These calculated values have been blurred a little, so none is exact

polar orthorhombic HfO₂ (#29), Al–Y defect pair (Al_Hf–Y_Hf) / approximate hybrid DFT (HSE06) (remark: the host may rearrange around Al_Hf–Y_Hf(+2); the host may rearrange around Al_Hf(+1); the host may rearrange around Y_Hf(+1)) / binding energy of the complex (> 0 is attractive) for Al_Hf[+1] + Y_Hf[+1] → (Al_Hf–Y_Hf)[+2]: 1.61 eV